crystal, space group, functional, bare plasma frequency ωpl [eV]
Cu3Co2, P4/mmm, ML-r2SCAN, 6.46